Machine-learning estimates, not calculations

estimated r2SCAN+rVV10 run on orthorhombic SrBi₂Ta₂O₉(100) deposited on cubic CoAl₂O₄(100) finished: work of separation = 3.77 J/m²
estimated r2SCAN+rVV10 run on Sc(0001) in contact with rock salt-structured NaCl(110) (remark: this method failed a lab check: a work of adhesion's change between two substrates) finished: work of separation = 0.88 J/m²
estimated r2SCAN+rVV10 run on hexagonal Sm(0001) deposited on monoclinic PrCuS₂(001) (remark: this method failed a lab check: work of separation) finished: work of separation = 2.27 J/m²
estimated r2SCAN+rVV10 run on Pnma Ru2Si(100) on F-43m AlAs(110) (remark: this method failed a lab check: work of separation) finished: work of separation = 2.88 J/m²
estimated r2SCAN+rVV10 run on cubic HfW₂(111) deposited on hexagonal LaZn₅(0001) finished: work of separation = 4.48 J/m²
estimated r2SCAN+rVV10 run on trigonal Ti₃O(10-10) deposited on trigonal TiSe₂(0001) finished: work of separation = 2.14 J/m²
estimated r2SCAN+rVV10 run on Pnma YFeO3(110) on R-3c RhF3(01-12) finished: work of separation = 2.06 J/m²
estimated r2SCAN+rVV10 run on tetragonal TiSb₂(101) deposited on cubic MgAg(110) finished: work of separation = 1.63 J/m²
estimated r2SCAN+rVV10 run on orthorhombic PdSi(101) deposited on hexagonal Hf₅Ge₃(0001) finished: work of separation = 3.28 J/m²
estimated r2SCAN+rVV10 run on cubic Rh(110) deposited on hexagonal Y₅Si₃(0001) finished: work of separation = 4.39 J/m²
estimated r2SCAN+rVV10 run on hexagonal NbSi₂(0001) deposited on cubic Au(111) finished: work of separation = 2.69 J/m²
estimated r2SCAN+rVV10 run on tetragonal RuO₂(101) deposited on tetragonal CoSn₂(110) finished: work of separation = 1.9 J/m²
estimated r2SCAN+rVV10 run on cubic TaIr₃(100) deposited on tetragonal PaAs₂(001) finished: work of separation = 4.27 J/m²
estimated r2SCAN+rVV10 run on cubic TmIn₃(111) deposited on cubic FeRh(111) finished: work of separation = 2.98 J/m²
estimated r2SCAN+rVV10 run on orthorhombic CaTi₂O₄(001) deposited on tetragonal Bi₂O₂Se(101) (remark: this method failed a lab check: work of separation) finished: work of separation = 1.64 J/m²
estimated r2SCAN+rVV10 run on tetragonal Sn(100) deposited on orthorhombic Ni₃B(010) finished: work of separation = 3.51 J/m²
estimated r2SCAN+rVV10 run on cubic TiRe(110) deposited on orthorhombic TaB(010) finished: work of separation = 6.23 J/m²
estimated r2SCAN+rVV10 run on cubic Mg₂GeO₄(110) deposited on orthorhombic SrZrO₃(001) finished: work of separation = 3.1 J/m²
estimated r2SCAN+rVV10 run on Cmcm TiSi2(010) on R-3c GaF3(01-12) (remark: this method failed a lab check: work of separation) finished: work of separation = 1.54 J/m²
estimated r2SCAN+rVV10 run on Fm-3m PrH2(111) on Cmcm BaPdS2(010) (remark: this method failed a lab check: work of separation) finished: work of separation = 0.97 J/m²
estimated r2SCAN+rVV10 run on orthorhombic ZrO₂(100) deposited on tetragonal AgTaF₆(001) finished: work of separation = 0.92 J/m²
estimated r2SCAN+rVV10 run on TiSi₂(010) (Cmcm) deposited on trigonal Ac₂O₃(0001) (remark: this method failed a lab check: work of separation) finished: work of separation = 1.73 J/m²
estimated r2SCAN+rVV10 run on cubic Na(100) deposited on tetragonal Pa(101) finished: work of separation = 1.13 J/m²
estimated r2SCAN+rVV10 run on cubic RuS₂(100) deposited on tetragonal ZnAl₂Se₄(001) finished: work of separation = 1.03 J/m²
estimated r2SCAN+rVV10 run on tetragonal Ni₃P(101) deposited on cubic Na₂Te(111) (remark: this method failed a lab check: work of separation) finished: work of separation = 0.9 J/m²
estimated r2SCAN+rVV10 run on hexagonal Zr(0001) deposited on orthorhombic AgCd₂GaS₄(100) (remark: this method failed a lab check: work of separation) finished: work of separation = 2.71 J/m²
estimated r2SCAN+rVV10 run on cubic OsSi(100) deposited on cubic CaO(100) finished: work of separation = 1.76 J/m²
estimated r2SCAN+rVV10 run on Fm-3m AcH2(111) on F-43m GaAs(111)B (remark: this method failed a lab check: work of separation) finished: work of separation = 1.79 J/m²
estimated r2SCAN+rVV10 run on cubic PtAs₂(110) deposited on cubic BaSnO₃(110) finished: work of separation = 1.54 J/m²
estimated r2SCAN+rVV10 run on Cc Ga2Se3(010) on P-4m2 HgCdTe2(001) [zincblende (100)] finished: work of separation = 0.29 J/m²
estimated r2SCAN+rVV10 run on rhombohedral Bi(0001) deposited on orthorhombic CaAg(001) finished: work of separation = 1.14 J/m²
estimated r2SCAN+rVV10 run on cubic Ni₃Si(111) deposited on hexagonal NbGe₂(0001) finished: work of separation = 4.25 J/m²